Wherever a method is named below, the value is a machine-learned estimate of what it would give, not a calculation or measurement. Some random noise has been added.

For the binding energy for the Sn-on-Te substitution immediately neighbouring substitutional Ni on the Te site in single-layer MoTe2 (remark: all defects neutral), the estimated HSE06 value is about 0.8 eV.
Estimated r2SCAN+rVV10 | the interface between Cu(111) and YTaO4(010) containing 10.2 atoms of B per square nanometre (remark: this method failed a lab check: a work of adhesion's change between two substrates) | relaxed separation work | 0.8 J/m^2
As for Au<sub>Hf</sub>–H<sub>O</sub> in ferroelectric orthorhombic HfO<sub>2</sub>, the binding energy (positive if they attract) (between neutral defects) with estimated HSE06 comes out at about 1.80 eV.
Q: What is the estimated HSE06 complex binding energy (neutral defects, positive if bound) for a pair made of the Ti interstitial and a Pt atom occupying a Cd lattice site in zinc blende CdTe (F-43m, #216)? A: 2.8 eV.
The short answer is that the estimated r2SCAN+rVV10 work of separation (relaxed, with the impurity staying on whichever surface gives the lower energy) for Ag(111) on Ca-terminated CaTiO3(010) with 1/2 ML of S between them (remark: this method failed a lab check: a work of adhesion's change between two substrates) is about 0.68 J/m^2.
For a system consisting of an interface between TiGe2 and Si(111) containing an interstitial Fe atom (remark: an idealized interface), the estimated r²SCAN interface segregation energy (referenced to the dopant inside the semiconductor, negative if the best interface site attracts it) is about -2.1 eV.
In this work, the segregation energy (best interface site versus semiconductor bulk, negative values favour pile-up) for N on a host lattice site at the boundary between Ge(110) and a film of Be (remark: an idealized interface) at the estimated r²SCAN level is -2.2 eV.
The estimated r²SCAN data give the segregation energy (negative when the best interface site is more stable than a site inside the semiconductor) for an interstitial Ru atom at the plane of contact between Cu and Ge(100) (remark: an idealized interface) as about -2.8 eV.
Estimated HSE06 binding energy Eb for neutral defects (isolated defects minus complex) for Coᵢ-Nb_Ge in diamond-cubic Ge: 0.9 eV.
Going by estimated HSE06, the binding energy (positive if they attract) (between neutral defects) for the Cd_Si–C_Si center in zinc-blende SiGe (chemically ordered alloy) should be 0.4 eV.
The estimated r2SCAN+rVV10 functional places the relaxed separation work (lower of the values for leaving the impurity on the film or on the substrate) for Co(0001) on ScPO4(100) with 3.9e14 F atoms per square centimetre where the two meet (remark: this method failed a lab check: a work of adhesion's change between two substrates) at about 0.74 J/m^2.
Estimated HSE06 puts the binding energy Eb (neutral defects, positive means attraction) for a pair made of a beryllium-for-hafnium substitution and a copper interstitial defect in m-HfO₂ at about 5.6 eV.
Turning to the vacancy-dopant cluster BGe2V in diamond cubic Si (#227), the estimated HSE06 cluster binding energy (isolated neutral vacancy and dopants minus the neutral cluster) amounts to 1.30 eV.
In this work, the complex binding energy (isolated defects minus complex) for neutral defects for the complex formed by Ge-site Li and Si-site Ga in zinc-blende Si0.5Ge0.5 (F-43m, #216, long-range-ordered alloy) at the estimated HSE06 level is 0.5 eV.
For B$_{W}$–Pd$_{i}$ in 2H-tungsten disulphide, the pairing energy (neutral defects, energy cost of separating the pair) at the estimated HSE06 level of theory is 1.9 eV.
Estimated r²SCAN predicts the bulk-to-interface transfer energy (dopant energy at the best interface site minus that in the semiconductor) for a single F interstitial in the interfacial region of HfSiO4/Si(100) (remark: an idealized interface; a learned potential made the glass) to be about -1.5 eV.
Q: What is the estimated HSE06 binding energy (positive if they attract) (between neutral defects) for Ba on Ge's site next to Mg on Ge's site in diamond-cubic Ge (Fd-3m)? A: 1.9 eV.
The estimated r²SCAN data give the separation energy per unit area (after relaxation, impurity kept on the side that minimizes the energy) for an overlayer of W(110) on ZrC(110) with 8.0 F atoms per square nanometre at the buried interface (remark: not checked against measurements) as about 0.46 J/m^2.
